Machine-learned estimates follow: all values approximate what the named method would give, and none is a calculation or measurement. Some random noise has been added.

The ML-estimated hybrid DFT (HSE06) functional places the binding energy (positive if they attract) (between neutral defects) for the Sb-Se pair ($\mathrm{Sb_{Te}}$–$\mathrm{Se_{Te}}$) in cubic ZnTe at 0.2 eV.
For interstitial Cr trapped by the vacancy-centred In4V cluster in silicon-I, ML-estimated hybrid DFT (HSE06) gives the trap binding energy (last interstitial only, all species neutral, positive if trapped) as 1.5 eV.
According to ML-estimated hybrid DFT (HSE06), the pairing energy (neutral pair from neutral constituents, positive means attraction) for the sulfur–beryllium complex (S_Ge–Be_Si) in zinc-blende GeSi (an ordered alloy) equals 2.89 eV.
The short answer is that the ML-estimated hybrid DFT (HSE06) binding energy (positive if they attract) (between neutral defects) for a gold–hydrogen defect pair (Au<sub>Ga</sub>–H<sub>O</sub>) in monoclinic Ga<sub>2</sub>O<sub>3</sub> is about 1.4 eV.
Entry for the Rh(111)-on-LaAlO3(10-14) interface carrying Mg at an areal density of 6.6 nm^-2 (remark: this method failed a lab check: a work of adhesion's change between two substrates): ML-estimated r2SCAN+rVV10 film-substrate work of separation (including relaxation, with the impurity remaining on the surface where it is more stable) = about 1.6 J/m2.
Method: ML-estimated hybrid DFT (HSE06); property: complex binding energy for neutral defects (> 0 is attractive); structure: the W-Bi pair (W_Si–Bi_Si) in Si (silicon); value: 1.68 eV.
The ML-estimated DFT (r2SCAN) functional places the interface segregation energy for substitutional Te on the Si site at the plane of contact between amorphous Al0.6Si0.4O1.7 and Si(001) (remark: an idealized interface; a learned potential made the glass) at -1.0 eV.
Note on the N interstitial added to a vacancy with one P on neighbouring lattice sites in germanium (Ge): sequential binding energy (energy with which the preformed neutral cluster holds one further neutral interstitial) with ML-estimated hybrid DFT (HSE06) is 3.0 eV.
If you need the relaxed work of separation for K(110) bonded to rock salt-type TaN(110) with C at 12.2 atoms per nm² in between (remark: this method has passed no lab check, and failed one on pairs that react), ML-estimated r2SCAN+rVV10 gives 1.75 J/m2.
The ML-estimated r2SCAN+rVV10 data give the relaxed work of separation for Ag(001) on Nb2O5(111) with 1.1e15 B atoms per square centimetre trapped beneath the film (remark: this method failed a lab check: a work of adhesion's change between two substrates) as about 1.02 J/m2.
